{"compound": "GaMnO3", "space_group": "Pnma", "method": "ML-r²SCAN", "modulus of rigidity [GPa]": 79}
{"compound": "RhPb/4H-SiC (000-1) Schottky contact", "method": "ML-r2SCAN with HSE06 band edges", "remark": "this method failed a lab check", "electron injection barrier [eV]": 1.32}